Values estimated by a neural network for real and hypothetical materials

Calculations on the Ag(111)/LiYF₄(101) (scheelite structure) interface with ML-r2SCAN+rVV10 yield an interfacial distance of 2.35 Å.